# Properties predicted by machine learning for known or invented materials (not first-principles results)

ML-r2SCAN with hybrid band edges predicts that a-ScO$_{1.29}$N$_{0.14}$ deposited on Si (remark: a learned potential made the glass; this method failed a lab check) has an electron tunneling barrier of 1.43 eV.

ML-r2SCAN+rVV10 predicts that CuZn(110)/lithiophosphate-structured Li$_3$PO$_4$(010) (remark: this method failed a lab check) has a work of interfacial separation per unit area of 0.48 J/m^2.

ML-DFT-r2SCAN predicts that the (100) MgZnSn surface (space group No. 216) has a surface formation energy of 0.81 J/m^2.

ML-r2SCAN+rVV10 gives Cs$_4$B$_9$S$_9$ (space group No. 2) (remark: without LO-TO splitting) a highest optical phonon frequency at Γ of 1117 cm-1.

ML-DFT-r2SCAN predicts that Al with Cl in solid solution (700 K) has an intergranular segregation free energy of -1.40 eV.

ML-r2SCAN+U predicts that Mg$_{14}$V$_2$CrFeO$_{20}$ (space group No. 157) has a CBM effective mass of 17.2 m_e.

ML-r2SCAN+rVV10 gives monolayer GeS on a NbN(100) electrode a rigid work of separation of 1.68 J/m^2.

ML-DFT-r2SCAN predicts that CsTiO(AsO$_4$) (space group No. 72) has a formation enthalpy of -2.34 eV atom⁻¹.

ML-DFT-r2SCAN predicts that the (100) surface of ThB (space group Pnma) has a work function φ of 2.79 eV.

ML-DFT-r2SCAN predicts that RhIrSi$_2$ (space group No. 11) has a bare plasma frequency ω$_{pl}$ of 4.12 eV.

ML-DFT-r2SCAN gives Li$_5$O$_2$ (space group No. 15) a formation enthalpy of -1.59 eV atom⁻¹.

ML-DFT-r2SCAN predicts that a dilute Mn solute in W (space group P63/mmc) has a solution energy referenced to the solute's elemental chemical potential of 0.63 eV.